Task: estimate the ML-DFT-r2SCAN result for a neutral Ag vacancy in Ag2Au3Zn3 (Immm) (Ag-rich).
Answer: defect formation energy 0.38 eV

Q: What does ML-DFT-r2SCAN give for a neutral copper-site vacancy (V_Cu) in rhombohedral Al8 Cu6 Fe2 Ti2 Zn3 (R-3m) (Cu-rich)?
A: The defect formation energy is 0.72 eV.

Task: estimate the ML-HSE06 + spin-orbit coupling result for the junction between AlAs1−xPx (x = 0.3125) and Ge1−xSnx (x = 0.0625) on GaAs(001) (remark: this method failed a lab check).
Answer: electron barrier from the first layer into the second 0.10 eV

Task: estimate the ML-r²SCAN+rVV10 result for hexagonal Cu2 Ru1 S5 W1 (P6_3/mmc).
Answer: predicted band gap 0.11 eV

Q: What does ML-r²SCAN+rVV10 give for 2L-BiTeO4(OH) (remark: this method failed a lab check)?
A: The work of separation is 0.431 J/m².

Task: estimate the ML-DFT-r2SCAN result for monoclinic Ga8 Ge4 Nd2 O26 Sr3 (P2_1/m).
Answer: static permittivity 12.5

Task: estimate the ML-DFT-r2SCAN result for a (11-1) slab of monoclinic Ag3 Ga1 S3 (P2_1/c).
Answer: ionization energy 5.67 eV

Q: What does ML-RPBE give for the (10-10) surface of La2Co6Hg4Bi15 (P-62m)?
A: The adsorption energy of O by RPBE is -0.06 eV.

Q: What does ML-DFT-r2SCAN give for a neutral sulfur-site vacancy (V_S) in tetragonal Ca1 Mn1 S2 (P4/mmm) (S-rich)?
A: The defect formation energy is 4.27 eV.

Task: estimate the ML-r²SCAN+rVV10 with HSE06 band edges result for a lithium-on-cadmium substitution (Li_Cd) in orthorhombic ordered Hg0.75Cd0.25S (Pmn2_1) (remark: further charges may be stable).
Answer: transition level above valence band (+1/0) 0.11 eV

Task: estimate the ML model of a dielectric-dependent hybrid + spin-orbit coupling result for the junction between La0.5Bi0.5Al0.75Sc0.25O3 and SrGeO3 on LaGaO3(001) (remark: this method failed a lab check).
Answer: hole barrier from the first layer into the second 0.39 eV

Q: What does ML-DFT-r2SCAN give for rhombohedral Cs1 N4 Th3 (R-3m)?
A: The bulk modulus is 105 GPa.

Q: What does ML-RPBE give for a (100) slab of monoclinic Au1 Ce1 Mn2 O12 Te2 (C2/c)?
A: The adsorption energy of CO by RPBE is -0.46 eV.

Task: estimate the ML-DFT-r2SCAN result for monoclinic Ga1 Rh2 Ta1 Zr2 (C2/m).
Answer: predicted band gap 0.00 eV

Q: What does ML-DFT-HSE06 give for monoclinic Hf2 O24 Si1 Ti9 (C2/c)?
A: The electronic permittivity is 5.19.

Task: estimate the ML-DFT-r2SCAN result for tetragonal As2 Mg3 S2 Sn1 (P-4m2).
Answer: energy of formation -0.99 eV/atom

Q: What does ML-DFT-r2SCAN give for the (001) surface of Ba2Au4In3Sb (Pm)?
A: The work function is 3.55 eV.

Task: estimate the ML-r²SCAN+rVV10 result for monoclinic As1 Ga3 Se1 Te2 (Cm).
Answer: bulk modulus 42.5 GPa

Q: What does ML-DFT-HSE06 give for cubic Cr2 Mg1 Se4 (Fd-3m)?
A: The electronic permittivity is 7.80.

Task: estimate the ML-r²SCAN with HSE06 band edges result for a magnesium antisite on the zinc site (Mg_Zn) in cubic Mg3 O12 Te2 Zn3 (Ia-3d) (remark: further charges may be stable).
Answer: transition level above valence band (+1/0) 0.70 eV

Q: What does ML-DFT-r2SCAN give for a-Ta34As31Se35 (remark: a learned potential made the glass)?
A: The static dielectric constant is 17.6.

Q: What does ML-DFT-r2SCAN give for a (011) slab of orthorhombic Na1 O3 Ta1 (Pnma)?
A: The ionization energy is 6.04 eV.

Q: What does ML-r²SCAN+rVV10 give for Cd(0001) on a WO3(010) substrate (remark: this method failed a lab check)?
A: The work of separation is 0.58 J/m².

Task: estimate the ML-DFT-r2SCAN result for triclinic Ag1 K1 O7 S2 (P-1).
Answer: shear modulus 11.0 GPa

Q: What does ML-DFT-r2SCAN give for tetragonal Al2 Ca3 O12 Sn3 (I4_1/acd)?
A: The predicted band gap is 3.64 eV.

Task: estimate the ML-r²SCAN+rVV10 on a learned potential's paths result for vacancy-mediated sulfur self-diffusion in monoclinic P4 S4 (C2/c) (ion charge: -2, path: the easiest).
Answer: migration barrier 0.76 eV

Q: What does ML-HSE06 + spin-orbit coupling give for the junction between InxGa1−xAs (x = 0.4375) and In0.625Al0.125Ga0.25As0.0625P0.9375 on InAs(001) (remark: this method failed a lab check)?
A: The electron barrier from the first layer into the second is 0.50 eV.

Q: What does an ML model of a dielectric-dependent hybrid + spin-orbit coupling give for the junction between β-(AlxGa1−x)2O3 (x = 0.25) and β-Al1.25In0.25Ga0.5O3 on β-Ga2O3(−201) (remark: this method failed a lab check)?
A: The hole barrier from the first layer into the second is 0.09 eV.

Q: What does ML-r²SCAN+U give for monoclinic O4 Ti1 W1 (C2/m)?
A: The hole mass is 1.99 m_e.

Task: estimate the ML-DFT-r2SCAN result for monoclinic Ca1 N6 Zr5 (C2/m).
Answer: bulk modulus 237 GPa

Task: estimate the ML-DFT-r2SCAN result for orthorhombic Co2 Ta1 Zn1 (Amm2).
Answer: plasma frequency 2.64 eV

Q: What does ML-DFT-r2SCAN give for amorphous 77.3SiO2–12.2ZrO2–5.5Al2O3–5B2O3 (mol%) (remark: a learned potential made the glass)?
A: The static dielectric constant is 4.87.